Predictions of a model fitted to DFT for materials that may not exist (not first-principles results).

When the interface of In0.25Ga0.75As0.25P0.75 with InP (substrate: Ge(110)) is calculated with ML-HSE06 with spin–orbit coupling (remark: this method failed a lab check), the conduction band lineup (InP measured from In0.25Ga0.75As0.25P0.75) is -0.27 eV. We ran ML-r2SCAN on MnRu3(111) surface [Pm-3m] and found that its work function is 4.80 eV. When amorphous 79.5WO3-20.5Nb2O5 (mol%) is calculated with ML-r2SCAN+rVV10 (remark: a learned potential made the glass), the mass density is 4.79 g/cc. We ran an ML model of the study of a defect (r2SCAN, against HSE06's band edges) on H_{i} in AcNbO4 [C2/c] (remark: further charges may be stable) and found that its ΔE_f of the defect at midgap under optimal growth conditions for its formation is 0.64 eV. We ran ML-r2SCAN+rVV10 with HSE06 band edges on BaF2(111) [Fm-3m]/ScVO4(100) [I41/amd] and found that its valence band lineup (BaF2 measured from ScVO4) is -1.51 eV. We ran ML-r2SCAN on amorphous N87Ba13 (remark: a learned potential made the glass) and found that its formation energy E_f is -0.90 eV/atom. We ran ML-HSE06 on Ti5Sn3P [Cmmm] and found that its estimated energy gap is 0.00 eV. When Nd3TiSb5 [P63/mcm] is calculated with ML-HSE06 (remark: 4f levels left out), the estimated energy gap is 0.00 eV. We ran ML-PBEsol on Mn2PdAl [F-43m] and found that its modulus of elasticity in shear is 53 GPa. We ran ML-r2SCAN with HSE06 band edges on a Ni3B/ZnO(000-1) Schottky junction (remark: this method failed a lab check) and found that its n-type Schottky barrier is -0.16 eV. When amorphous Fe74P17Ta9 is calculated with ML-r2SCAN (remark: a learned potential made the glass; the modulus is about 15% above a fully relaxed glass's), the Young's modulus of elasticity is 151 GPa. We ran ML-r2SCAN with HSE06 band edges on Pt3Pb on c-BN(110) (remark: this method failed a lab check) and found that its n-type Schottky barrier is 2.70 eV. We ran ML-HSE06 on the (001) surface of Tl2CS3 [C2/c] (from the bulk band edges) and found that its VBM depth below vacuum is 5.16 eV. When the Sb–S antisite pair in SbS [P-3m1] (charge: 0) is calculated with ML-r2SCAN+rVV10, the ΔE for site exchange of a nearby atom pair is 0.48 eV. When Hf5Si6(30-34) surface [P63/mcm] is calculated with ML-r2SCAN, the work function is 4.13 eV. We ran ML-r2SCAN on C16H14O7 [P-1] and found that its mean linear CTE at 300 K is 19.6 10⁻⁶/K. When P212121 BaSiO3(001) on P42/mnm GeO2(100) is calculated with ML-r2SCAN+rVV10 with HSE06 band edges, the valence band lineup (BaSiO3 measured from GeO2) is -0.01 eV. When K15RbAuBr12Cl7 [P1] is calculated with ML-r2SCAN+rVV10, the estimated energy gap is 1.08 eV. We ran ML-HSE06 on TiV(PO4)2(10-1) surface [P-1] (from the bulk band edges) and found that its VBM depth below vacuum is 6.26 eV. When amorphous Co73Fe17B10 is calculated with ML-r2SCAN (remark: a learned potential made the glass), the formation energy E_f is 0.06 eV/atom. When Cs2GeS3 [Cmce] is calculated with ML-r2SCAN+rVV10, the conduction-band effective mass is 1.12 m_e. We ran ML-HSE06 on BiAs3O6 [P42/m] and found that its estimated energy gap is 4.20 eV. We ran ML-r2SCAN with HSE06's shift on amorphous Y0.67Si0.33O0.939N0.484 (remark: a learned potential made the glass; this method failed a lab check) and found that its estimated Tauc gap is 4.03 eV. When V6C5(0001) [P3112] on a ZnP2(001) [P43212] substrate is calculated with ML-r2SCAN+rVV10 (remark: this method failed a lab check), the work of separation per unit area is 2.24 J/m². When Zn2Mo3O8 [P63mc] (temperature: 300) is calculated with ML-r2SCAN, the direction-averaged phonon thermal conductivity of the isotopically pure crystal at 300 K from the Boltzmann transport equation with r2SCAN is 10.9 W/m·K. We ran an ML model of a dielectric-dependent hybrid with spin–orbit coupling on SrZr0.5Ti0.5O3/PbSnO3 on KNbO3(001) (remark: this method failed a lab check) and found that its valence band lineup (SrZr0.5Ti0.5O3 measured from PbSnO3) is -0.71 eV. When Br on F's site in Ag2HfF6 [P-62m] (in the growth that favours it most) is calculated with ML-r2SCAN with HSE06 band edges (remark: further charges may be stable), the formation energy for E_F in the middle of the band gap is 2.01 eV. We ran ML-r2SCAN on Pd4Cu3Zn2 [P-3m1] and found that its free-carrier plasma frequency is 5.82 eV. When Ti2CuPdO6 [R3c] is calculated with ML-r2SCAN+U and HSE06, the ε(0) is 34.1. When AgInSe2 [I-42d] is calculated with ML-evGW0, the estimated energy gap is 1.01 eV. When Cs10Rb2TiPb5Sn3S4 [P21/m] is calculated with ML-r2SCAN+rVV10, the modulus of elasticity in shear is 6.0 GPa. When Nd_{i} in PbFCl-type NdSF is calculated with ML-DD-RSH-CAM (remark: further charges may be stable; 4f levels left out), the charge-state transition level (0/+1) referenced to the VBM is 2.58 eV.